These calculated values have been blurred a little, so none is exact

[approximate DFT-HSE06] GaP, Ru(i) migration, q = +2 (remark: At the highest saddle the closed shell isn't the lowest electronic state; If the spin changes on the way, to 2 unpaired electrons, the barrier in r2SCAN in the smaller cell could be as low as 1.57 eV): migration barrier (in all three dimensions) = 1.57 eV
[approximate DFT-HSE06] monoclinic HfO2 in P21/c, In on Hf's site next to Sn on Hf's site: binding energy (positive if they attract) (In_Hf(0) + Sn_Hf(0) → In_Hf–Sn_Hf(0)) = 0.03 eV
[approximate DFT-r2SCAN] MgO, Au(i) migration, q = +1: migration barrier (in all three dimensions) = 0.55 eV
[approximate DFT-HSE06] AlN, pair made of a zirconium substitutional on aluminum and a vacancy on the aluminum sublattice (ZrAl–VAl) (remark: v_Al can rearrange into a lower defect): binding energy (positive if they attract) (Zr_Al(+1) + v_Al(0) → Zr_Al–v_Al(+1)) = 0.36 eV